Estimates from a network trained on simulations for real and hypothetical materials (not calculations):

We ran ML-r2SCAN on Co2NiGe6 in P-3m1 and found that its shear modulus of elasticity is 43.8 GPa. We ran ML-r2SCAN+rVV10 on a cubic RbCaF3 (100)/Heusler Co2MnSn (110) stack (remark: this method failed a lab check) and found that its interfacial work of separation is 0.62 J/m^2. We ran ML-r2SCAN+rVV10 on the Pt (001)/Sr2TiO4 (001) (K2NiF4 structure) interface (remark: this method failed a lab check) and found that its interfacial work of separation is 1.45 J/m^2. We ran ML-r2SCAN on Y3SbO7 in P-1, no. 2 and found that its ε(0) is 18.9. When Ga8PAs7 in F-43m, no. 216 (at 300 kelvin) is calculated with ML-r2SCAN, the κL (isotopically pure) is 38 W/mK. We ran ML-r2SCAN on Ba2Sr2Pt3 in C2/m, no. 12 and found that its compression modulus is 37.0 GPa. When W3Mo2N6 in P63/mcm, no. 193 is calculated with ML-r2SCAN, the bare plasma frequency ωpl is 2.43 eV. We ran ML-r2SCAN on the YZn/AlAs (001) metal-semiconductor junction and found that its interfacial energy per unit area (γ_int) is -0.80 J/m^2.